- SrNi5B2 (Immm, orthorhombic): ML-r²SCAN bulk over shear modulus 2.0
- Ti11Si7 (P41212, tetragonal): ML-r²SCAN bulk over shear modulus 1.5
- SiB2Mo2W3 (I4/mcm): ML-r²SCAN bulk over shear modulus 1.9
- Sc3MgNi8 (R3m, rhombohedral): ML-r²SCAN bulk over shear modulus 2.2
- TaNbWMo (Imm2, orthorhombic): ML-r²SCAN bulk over shear modulus 2.9
- Zr4YSnN2 (P-6m2, hexagonal): ML-r²SCAN bulk over shear modulus 1.8
- Ba4Zn2Se3S3 (Pnma): ML-r2SCAN+rVV10 bulk over shear modulus 1.8
- LaAl10CuNiRh (Pmm2): ML-r²SCAN bulk over shear modulus 1.7
- Sr2AgAl7 (P-4m2, tetragonal): ML-r²SCAN bulk over shear modulus 1.6
- As2(SeO4)(TeO3)2 (C2/c, monoclinic): ML-r²SCAN bulk over shear modulus 1.6
- Ac4SnTe2Se (P2/m, monoclinic): ML-r2SCAN+rVV10 bulk over shear modulus 1.9
- TiCoRuLa (F-43m, cubic): ML-r²SCAN bulk over shear modulus 3.5
- Tb5TiCuBi3Sb (Cm, monoclinic): ML-r²SCAN bulk over shear modulus 1.8
- CeSi6As4 (P-6m2, hexagonal): ML-r²SCAN bulk over shear modulus 1.9
- PdPt(SO4)2 (C2/m, monoclinic): ML-r²SCAN bulk over shear modulus 2.2
- Li(H2SO3)(HSO3) (P-42m, tetragonal): ML-r²SCAN bulk over shear modulus 1.9
- ScMoPtSi2 (I-4m2, tetragonal): ML-r²SCAN bulk over shear modulus 2.3
- CsCl4 (P4/mmm, tetragonal): ML-r2SCAN+rVV10 bulk over shear modulus 2.2
- PtGeAl (Pca21): ML-r²SCAN bulk over shear modulus 2.6
- ScVHf2 (R-3m, rhombohedral): ML-r²SCAN bulk over shear modulus 1.9
- TaNbRuRh (P-3m1): ML-r²SCAN bulk over shear modulus 3.3
- CuIrO4 (P-1, triclinic): ML-r²SCAN bulk over shear modulus 2.2
- Fe4Si5Au (P4/mmm, tetragonal): ML-r²SCAN bulk over shear modulus 2.3
- Rb3Cu2F7 (I4/mmm): ML-r²SCAN bulk over shear modulus 2.4